{"formula": "FeB-structured TiSi(210) covered by Co(0001)", "xc": "ML-r2SCAN+rVV10", "remark": "this method failed a lab check", "ideal work of separation [J/m²]": 3.69}
{"formula": "SnTa2O6", "sg": "C2/c", "case": "Sb on Sn's site, in the growth that favours it most", "xc": "ML-r2SCAN with HSE06 band edges", "remark": "further charges may be stable", "formation energy ΔEf with the Fermi level at the center of the bandgap [eV]": 0.32}
{"formula": "TaNiB", "sg": "P6_3/mmc, no. 194", "xc": "ML-r²SCAN", "electrical resistivity at 300 K [μΩ·cm]": 29.4}
{"formula": "a-Zr0.51Ir0.35Ta0.14", "xc": "ML-r²SCAN", "remark": "a learned potential made the glass; the modulus is about 15% above a fully relaxed glass's", "Young modulus [GPa]": 104}
{"formula": "trigonal Co2AlSi2(11-20)/monoclinic HgCdO2(11-1) interface", "xc": "ML-r2SCAN+rVV10 with HSE06 band edges", "remark": "this method failed a lab check", "Schottky barrier height for electrons [eV]": 0.04}
{"formula": "ZnRe2O8", "sg": "C2/c, no. 15", "xc": "ML-HSE06", "estimated band-gap energy [eV]": 5.14}
{"formula": "tetragonal AlInAs2(100) [zincblende (110)]/trigonal La2O2Se(0001) heterointerface", "xc": "ML-r2SCAN+rVV10 with HSE06 band edges", "valence band discontinuity ΔEv (positive if higher in AlInAs2) [eV]": 1.17}
{"formula": "lithiophosphate-structured Li3PO4(010) covered by Ir(001)", "xc": "ML-r2SCAN+rVV10 with HSE06 band edges", "Schottky barrier height for electrons [eV]": 4.58}
{"formula": "Li6SbH2I", "sg": "P2221", "xc": "ML-r2SCAN+rVV10", "estimated band-gap energy [eV]": 2.29}
{"formula": "Na2AcNpS4", "sg": "Cmme, no. 67", "xc": "ML-r2SCAN+rVV10", "hole effective mass mh* [m₀]": 1.63}
{"formula": "P63/m LaBr3(10-10) on P-3m1 SnSe2(0001)", "xc": "ML-r2SCAN+rVV10", "remark": "this method failed a lab check", "ideal work of separation [J/m²]": 0.15}
{"formula": "La3Fe4Sn13", "sg": "Pm-3n, no. 223", "xc": "ML-r²SCAN", "bulk modulus B [GPa]": 65}
{"formula": "YCr2Se4", "sg": "I4_1/amd, no. 141", "xc": "ML-r²SCAN", "shear modulus [GPa]": 20.2}
{"formula": "KIn3H", "sg": "P1, no. 1", "xc": "ML-HSE06", "remark": "without LO-TO splitting", "highest Γ-point phonon frequency [cm^-1]": 1204}
{"formula": "AlGaAs (Al fraction 0.75)/In0.1875Ga0.8125As0.75Sb0.25 heterojunction (substrate: GaP0.375Sb0.625(001))", "xc": "ML-HSE06 + spin-orbit coupling", "remark": "this method failed a lab check", "conduction band discontinuity ΔEc (positive if higher in In0.1875Ga0.8125As0.75Sb0.25) [eV]": -0.48}
{"formula": "non-crystalline Sn0.75W0.14In0.11O2.08", "xc": "ML-r2SCAN+rVV10", "remark": "a learned potential made the glass", "per-atom formation energy [eV atom⁻¹]": -1.81}